Surrogate-model predictions

Fd-3m NdPt2(100) on I-4 Cu2ZnSnS4(100) / surrogate r²SCAN+rVV10 (remark: this method failed a lab check: work of separation) / ideal work of separation 2.52 J m-2
Ni3Sn4(100)/AgCl(100) junction / surrogate r²SCAN+rVV10 (remark: this method failed a lab check: work of separation) / ideal work of separation 1.55 J m-2
YGe3(010)/La2TiO5(100) junction / surrogate r²SCAN+rVV10 (remark: this method failed a lab check: work of separation) / ideal work of separation 1.83 J m-2
Au(111)/Rb2SnCl6(110) junction / surrogate r²SCAN+rVV10 (remark: this method failed a lab check: work of separation) / ideal work of separation 0.32 J m-2
cubic ZrO2(111)/RbLuSe2(11-20) junction / surrogate r²SCAN+rVV10 / ideal work of separation 0.84 J m-2
P4/mmm MnPd(001) on P6/mmm MgB2(10-11) / surrogate r²SCAN+rVV10 / ideal work of separation 3.23 J m-2
P-6m2 WN(10-10) on I4/mcm Ba3TiS5(001) / surrogate r²SCAN+rVV10 (remark: this method failed a lab check: work of separation) / ideal work of separation 1.18 J m-2
ZrSe3(001)/rhombohedral LaAlO3(11-20) junction / surrogate r²SCAN+rVV10 / ideal work of separation 0.44 J m-2
PtSn(10-10)/Ta3B2(111) junction / surrogate r²SCAN+rVV10 / ideal work of separation 2.9 J m-2
P4/mmm TaRu(110) on I4/m Nb21S8(100) / surrogate r²SCAN+rVV10 / ideal work of separation 4.02 J m-2
Cmcm ZrSi(111) on P4/mmm SrNb4O6(001) / surrogate r²SCAN+rVV10 / ideal work of separation 1.3 J m-2
AgInTe2(110)/MgF2(110) junction / surrogate r²SCAN+rVV10 / ideal work of separation 0.48 J m-2
RuO2(100)/PrAlO3(11-20) junction / surrogate r²SCAN+rVV10 (remark: this method failed a lab check: work of separation) / ideal work of separation 2.76 J m-2
Zr2Si(101)/AgGaS2(101) junction / surrogate r²SCAN+rVV10 (remark: this method failed a lab check: work of separation) / ideal work of separation 2.4 J m-2
TiNiSn(110)/cubic LaAlO3(110) junction / surrogate r²SCAN+rVV10 / ideal work of separation 1.96 J m-2
YP(100)/Zr(0001) junction / surrogate r²SCAN+rVV10 / ideal work of separation 2.4 J m-2